Within ML-r2SCAN+rVV10, the (110) surface plane of cubic Y<sub>3</sub>MoO (space group Pm-3m, cubic) is found to have a work function φ of 2.8 eV.